* Y2Pu2Se9 in #51: ML-r2SCAN+rVV10 ε″ (interband, 1.25 eV) 8.9